According to ML-r²SCAN, 3C-SiC (110) contacted by HfSi2 has an interface energy per unit area of 2.24 J m⁻².
At the ML-GGA-PBEsol level, InPd14AgBS2 in P1 shows a rigidity modulus of 37.8 GPa.
According to ML-r²SCAN, largely disordered Ru3Lu on amorphous SiO2 (remark: a learned potential made the glass) has a work per unit area to separate the interface without relaxation of 2.76 J m⁻².
At the ML-r2SCAN+D3 level, Ga–Ge–Te–Se glass (4 at.% Ga, 17 at.% Ge, 26 at.% Te and 53 at.% Se) (remark: a learned potential made the glass) shows a formation energy E_f of -0.10 eV atom⁻¹.
At the ML-HSE level, a Cr_Pd center in palladium nitrate (Pd(NO3)2) in P2_1/c (remark: further charges may be stable) shows a (−/0) acceptor level above the valence band of 3.04 eV.
At the ML-r2SCAN+rVV10 level, Cu (001)/TiAl-terminated antiperovskite-structured Ti3AlN (111) (remark: this method failed a lab check) shows a work of separation (WoS) of 4.09 J m⁻².
According to ML-r2SCAN+rVV10, Ge2Se5 in C2/c has a predicted band gap Eg of 1.39 eV.
According to ML-r²SCAN, SrSc3SiN5 in Cmc2_1 has a predicted band gap Eg of 1.14 eV.
At the ML-r2SCAN+rVV10 level, Cmcm FeAl6(100) on Cmcm BaCu4S3(010) (remark: this method failed a lab check) shows a work of interfacial separation of 1.23 J m⁻².
According to ML-HSE, Ba8Na4LaTl3O16 in R-3m has a predicted band gap Eg of 2.54 eV.
According to ML-r2SCAN+rVV10, a VN (100) contact to monolayer Sb2Te3 has an energy per unit area to separate the interface into unrelaxed slabs of 0.54 J m⁻².
At the ML-r²SCAN level, the (0 0 1) NbSiS surface in P4/nmm shows a surface formation energy of 0.08 J m⁻².
According to ML-r2SCAN with hybrid band edges, amorphous Y0.7Zr0.3O1.41N0.16 on InGaP2 (remark: a learned potential made the glass; this method failed a lab check) has an electron barrier height of 1.61 eV.
According to ML-r2SCAN+rVV10, I-42d CaGeN2(101) on P2/c InNbO4(010) (remark: this method failed a lab check) has a work of interfacial separation of 1.76 J m⁻².
At the ML-r²SCAN level, a V_Ga^{0} center in Li2TaGa in P4mm (in the gallium-rich limit) shows a formation enthalpy of 1.96 eV.
According to ML-r2SCAN+rVV10 with HSE06 band edges, F-43m SiGe(110) on P42/mnm SnO2(100) has a valence band offset ΔEv (positive if lower in SnO2) of 3.33 eV.
According to ML-r²SCAN, crystalline MoHfCu2 on amorphous Al2O3 (remark: a learned potential made the glass) has a work per unit area to separate the interface without relaxation of 2.73 J m⁻².
According to ML-r²SCAN, LiB16C19 in P1 has a rigidity modulus of 126 GPa.
According to ML-r2SCAN+rVV10 with HSE06 band edges, an Y_Ba center in BaMg5Bi4 in P-3m1 (remark: further charges may be stable) has a (0/+) donor level above the valence band of 0.57 eV.
According to ML-r²SCAN, the (20-21) YAgGa surface in P-62m has a surface formation energy of 1.26 J m⁻².
At the ML-r²SCAN level, Co2IrPt2 in I4/mmm shows a free-carrier plasma frequency of 5.79 eV.
According to ML-r2SCAN+rVV10 with HSE06 band edges, CaI2 (0001) (P-3m1)/RbLaO2 (10-14) (R-3m) has a valence band offset ΔEv (positive if lower in RbLaO2) of -2.18 eV.
At the ML-r2SCAN+rVV10 level, Ba6PS2I3 in C2/m shows a free-carrier plasma frequency of 2.91 eV.
According to ML-r²SCAN, crystalline Sc3Co on amorphous HfO2 (remark: a learned potential made the glass; this method failed a lab check) has an effective work function of 3.39 eV.
According to ML-r2SCAN+U, Mn4FeO8 in C2/m (at T = 300 K) has a lattice thermal conductivity κ_pure of isotopically pure material of 9.8 W m⁻¹ K⁻¹.
According to ML-r²SCAN, Sc3Y on amorphous SiO2 (remark: a learned potential made the glass; this method failed a lab check) has an effective work function of 3.27 eV.
According to ML-r2SCAN+rVV10, Nb-Si-Sc-O-N glass (cation ratio Nb:Si:Sc = 64:23:13, N/(N+O) = 0.62) (remark: a learned potential made the glass) has a mass density (ρ) of 4.69 g/cm3.
At the ML-r2SCAN with hybrid band edges level, an a-Ge0.9Y0.1O1.95/4H-SiC stack (remark: a learned potential made the glass; this method failed a lab check) shows an electron barrier height of 0.02 eV.
At the ML-r²SCAN level, YAuZn3 in I4mm shows a rigidity modulus of 21.1 GPa.
According to ML-HSE, Ge–As–Se–S glass (15 at.% Ge, 6 at.% As, 21 at.% Se and 58 at.% S) (remark: a learned potential made the glass) has a predicted energy gap excluding band tails of 2.85 eV.
At the ML-r²SCAN level, Y4Pd4Ru4Pt3Au in F-43m shows a free-carrier plasma frequency of 3.05 eV.
According to ML-r2SCAN+rVV10, TaAlTeNbOx glass (Ta:Al:Te:Nb = 48:25:20:7) (remark: a learned potential made the glass) has a mass density (ρ) of 6.06 g/cm3.